Surrogate-model predictions

At the estimated HSE06 level, a sodium–fluorine defect pair (Na_i–F_O) in monoclinic ordered Hf0.5Zr0.5O2 (space group Pc) (ordered alloy phase) (remark: shallow levels aren't counted) shows a (0/2−) CTL above the VBM of 5.23 eV.
According to ML-estimated HSE06, Ge on B's site next to interstitial Mn in h-BN (space group P63/mmc) has a binding energy (Ge_B^{1-} + Mn_i^{1+} → (Ge_B–Mn_i)^{0}, > 0 is attractive) of 2.36 eV.
At the ML-HSE06 level, a hydrogen–scandium defect pair (H_i–Sc_B) in cubic BAs (space group F-43m) shows a binding energy (Sc_B^{0} + H_i^{1-} → (Sc_B–H_i)^{1-}, > 0 is attractive) of 0.41 eV.
According to ML-HSE06, a copper–aluminum defect pair (Cu_Si–Al_Si) in quartz (SiO2) (space group P3_221) has a binding energy (Al_Si^{1-} + Cu_Si^{2-} → (Al_Si–Cu_Si)^{3-}, > 0 is attractive) of -1.32 eV.
According to ML-estimated HSE06, a magnesium–lithium defect pair (Mg_Ga–Li_Ga) in zinc-blende GaAs (space group F-43m) has a binding energy (neutral defects, > 0 is attractive) of 0.28 eV.
According to ML-r2SCAN, interstitial vanadium diffusion in 4H-SiC (triply positive) has a migration barrier of 2.79 eV.
At the surrogate r2SCAN level, diffusion of zirconium-site gallium via zirconium vacancies in rock-salt ZrN shows a migration barrier of 3.66 eV.
According to ML-predicted HSE06, Ge_i diffusion in rhombohedral TaLiO3 (net charge 0) has a migration barrier of 0.85 eV.
According to ML-estimated HSE06, a sulfur–boron defect pair (S_O–B_Al) in θ-Al2O3 (space group C2/m) has a binding energy (neutral defects, > 0 is attractive) of 0.9 eV.
At the ML-estimated HSE06 level, a tellurium–silicon defect pair (Te_O–Si_In) in bixbyite In2O3 shows a binding energy (n-type limit, E_F = E_c, > 0 is attractive) of 0.92 eV.
At the ML-HSE06 level, a beryllium–arsenic defect pair (Be_i–As_Si) in c-Si shows a binding energy (As_Si^{1+} + Be_i^{0} → (As_Si–Be_i)^{1+}, > 0 is attractive) of 0.29 eV.
According to ML-estimated HSE06, a tellurium–nitrogen defect pair (Te_Ge–N_Ge) in Ge-I has a binding energy (n-type limit, E_F = E_c, > 0 is attractive) of 1.77 eV.
At the estimated HSE06 level, a tantalum–oxygen defect pair (Ta_Ga–O_P) in zinc-blende GaP (remark: shallow levels aren't counted) shows a (2+/1+) CTL above the VBM of 0.29 eV.
At the ML-predicted r2SCAN level, K migration by the interstitial mechanism in SnO2 (space group P42/mnm) (rutile, charge +1) shows a migration barrier of 0.43 eV.
According to ML-HSE06, F migration by the interstitial mechanism in TiO2 (space group P42/mnm) (rutile, charge +1) has a migration barrier of 1.94 eV.
According to estimated r2SCAN, diffusion of nitrogen-site bromine via nitrogen vacancies in wurtzite AlN (singly positive) has a migration barrier of 4.97 eV.
According to ML-predicted HSE06, a hydrogen–selenium defect pair (H_i–Se_S) in 2H-WS2 (space group P6_3/mmc) (remark: shallow levels aren't counted) has a (1+/1−) CTL above the VBM of 1.13 eV.
According to ML-estimated r2SCAN, In_i diffusion in zinc-blende CdTe (triply positive) has a migration barrier of 0.98 eV.
According to ML-estimated HSE06, a copper–lithium defect pair (Cu_i–Li_Zn) in zinc-blende ZnSe (space group F-43m) has a binding energy (neutral defects, > 0 is attractive) of 3.12 eV.
At the estimated HSE06 level, a strontium–germanium defect pair (Sr_In–Ge_Ga) in monoclinic ZnGaInO4 (space group P2/m) (ordered alloy phase) shows a binding energy (Ge_Ga^{1+} + Sr_In^{0} → (Ge_Ga–Sr_In)^{1+}, > 0 is attractive) of 0.09 eV.
At the estimated HSE06 level, a molybdenum–lutetium defect pair (Mo_Ga–Lu_Ga) in monoclinic Ga2O3 shows a binding energy (neutral defects, > 0 is attractive) of 0.06 eV.
At the ML-predicted HSE06 level, a sulfur–gallium defect pair (S_P–Ga_P) in cubic InP (space group F-43m) shows a binding energy (Ga_P^{0} + S_P^{1+} → (Ga_P–S_P)^{1+}, > 0 is attractive) of 0.18 eV.
At the ML-predicted HSE06 level, a lithium–carbon defect pair (Li_i–C_Hf) in monoclinic HfO2 shows a binding energy (C_Hf^{4-} + Li_i^{1+} → (C_Hf–Li_i)^{3-}, > 0 is attractive) of 2.8 eV.
According to ML-estimated r2SCAN, Cl migration by the vacancy mechanism in MgO (space group Fm-3m) (rock-salt, on O's site, paired with a vacancy of O, charge +3) has a migration barrier of 2.26 eV.